# Approximate values from a learned model (not calculations)

When Li₂BiSbSe₄ (P2₁/m, no. 11) is calculated with ML-r2SCAN shifted to the HSE06 gap + spin-orbit coupling, the lowest photon energy with direct absorption coefficient α_dir ≥ 10 μm⁻¹ is 1.6 eV.